Compound  Theory  Remark  Electron barrier from the first layer into the second [eV]
AlP0.6875Sb0.3125/Zn0.625Cd0.375Se interface (substrate: GaAs0.625Sb0.375(110))  ML-HSE06+SOC  this method failed a lab check  -0.42
InAs0.5625P0.4375/AlAs0.625Sb0.375 on InP(001)  ML-HSE06+SOC  this method failed a lab check  0.79
In0.5625Ga0.4375P/Al0.375Ga0.625As0.9375P0.0625 interface (substrate: AlAs0.77Sb0.23(110))  ML-HSE06+SOC  this method failed a lab check  0.15
In0.75Al0.25Sb/In0.625Al0.375Sb interface (substrate: InSb(001))  ML-HSE06+SOC  this method failed a lab check  0.12
CdS0.5Se0.5/InAs interface (substrate: In0.25Al0.75As(001))  ML-HSE06+SOC  this method failed a lab check  -0.12
Zn0.6875Cd0.3125Se/Zn0.5625Cd0.1875Mg0.25Se interface (substrate: InP(001))  ML-HSE06+SOC  this method failed a lab check  0.21
In0.5Al0.3125Ga0.1875P/MgS interface (substrate: GaAs(001))  ML-HSE06+SOC  this method failed a lab check  0.27
In0.625Al0.0625Ga0.3125P/In0.5Al0.5As interface (substrate: InP(001))  ML-HSE06+SOC  this method failed a lab check  0.07
GaAs0.9375P0.0625/GaSb interface (substrate: GaAs(001))  ML-HSE06+SOC  this method failed a lab check  0.17
In0.5Ga0.5As/In0.125Ga0.875As0.1875Sb0.8125 on InP(001)  ML-HSE06+SOC  this method failed a lab check  0.60
In0.3125Ga0.6875Sb/InAs0.625P0.375 on InP(001)  ML-HSE06+SOC  this method failed a lab check  -0.66
In0.375Ga0.625As0.5625Sb0.4375/InAs interface (substrate: In0.9375Al0.0625As(001))  ML-HSE06+SOC  this method failed a lab check  -0.35